Surrogate-model predictions

TiAl(101) on an YVO<sub>4</sub>(110) substrate; estimated r2SCAN+rVV10 (remark: this method failed a lab check: a work of adhesion's change between two substrates); work of interfacial separation per unit area 1.7 J/m^2
cubic ZrRh<sub>3</sub>(100)/tetragonal MnIr(112) interface; estimated r2SCAN+rVV10; interface separation energy 4.5 J/m^2
P63/mmc AuSn(10-11) on Pm-3n V3Si(100); estimated r2SCAN+rVV10; interface separation energy 2.9 J/m^2
C49 ZrSi<sub>2</sub>(001)/tetragonal CuAl<sub>2</sub>(211) interface; estimated r2SCAN+rVV10; interface separation energy 2.3 J/m^2
In(101) on a Sn-terminated Zr<sub>2</sub>SnC(0001) substrate; estimated r2SCAN+rVV10 (remark: this method has passed no lab check, and failed one on pairs that react); work of interfacial separation per unit area 1.4 J/m^2
layered LiNbO<sub>2</sub>(0001)/cubic NaBr(100) interface; estimated r2SCAN+rVV10; interface separation energy 0.5 J/m^2
TaN(11-20) [P-62m]/tetragonal KAgO(101) interface; estimated r2SCAN+rVV10 (remark: this method failed a lab check: work of separation); interface separation energy 0.5 J/m^2
RuAl(110) on NiGe(210) (MnP structure); estimated r2SCAN+rVV10 (remark: this method has passed no lab check, and failed one on pairs that react); work of interfacial separation per unit area 3.2 J/m^2
R-3m Sr3V2O8(01-12) on Fd-3m ZnAl2O4(100); estimated r2SCAN+rVV10; interface separation energy 1.6 J/m^2
cubic LuMg(110)/orthorhombic ZnGeN<sub>2</sub>(100) interface; estimated r2SCAN+rVV10 (remark: this method failed a lab check: work of separation); interface separation energy 3.3 J/m^2
orthorhombic Ti<sub>6</sub>Ge<sub>5</sub>(010)/α-Po(100) interface; estimated r2SCAN+rVV10; interface separation energy 1.7 J/m^2
1T-PtTe<sub>2</sub>(0001)/hexagonal NiSb(10-11) interface; estimated r2SCAN+rVV10; interface separation energy 1.3 J/m^2
rhombohedral PdCoO<sub>2</sub>(0001)/cubic LaNi<sub>2</sub>(110) interface; estimated r2SCAN+rVV10; interface separation energy 4.6 J/m^2
Ag(111) on ZrO2(100) (polar orthorhombic hafnia structure); estimated r2SCAN+rVV10 (remark: this method failed a lab check: a work of adhesion's change between two substrates); work of interfacial separation per unit area 0.7 J/m^2
C49 ZrSi<sub>2</sub>(010)/413 MAX phase AlTi<sub>4</sub>N<sub>3</sub>(0001) interface; estimated r2SCAN+rVV10; interface separation energy 5.4 J/m^2
rhombohedral Zr<sub>3</sub>O(10-11)/hexagonal Tc(0001) interface; estimated r2SCAN+rVV10; interface separation energy 3.7 J/m^2
monoclinic YTaO<sub>4</sub>(11-1)/orthorhombic Ag<sub>2</sub>GeS<sub>3</sub>(100) interface; estimated r2SCAN+rVV10; interface separation energy 0.4 J/m^2
fcc Co(100)/γ′-Cu<sub>3</sub>Al(001) interface; estimated r2SCAN+rVV10; interface separation energy 3.7 J/m^2
orthorhombic BaMgF<sub>4</sub>(010)/ferroelectric orthorhombic HfO<sub>2</sub>(110) interface; estimated r2SCAN+rVV10; interface separation energy 1.2 J/m^2
Cmcm YGe3(010) on I-4 Cu2ZnSnS4(001); estimated r2SCAN+rVV10 (remark: this method failed a lab check: work of separation); interface separation energy 2.7 J/m^2
TiSi<sub>2</sub>(010) [Cmcm]/orthorhombic MgTe<sub>2</sub>O<sub>5</sub>(001) interface; estimated r2SCAN+rVV10 (remark: this method failed a lab check: work of separation); interface separation energy 1.9 J/m^2
R-3m NaInSe2(01-12) on P-421m BaS3(100); estimated r2SCAN+rVV10; interface separation energy 0.5 J/m^2
β-Ta<sub>2</sub>N(11-2-1)/marcasite-type CuSe<sub>2</sub>(010) interface; estimated r2SCAN+rVV10; interface separation energy 2.8 J/m^2
rhombohedral CaPdF<sub>6</sub>(01-12)/rhombohedral Ga<sub>2</sub>O<sub>3</sub>(0001) interface; estimated r2SCAN+rVV10; interface separation energy 0.6 J/m^2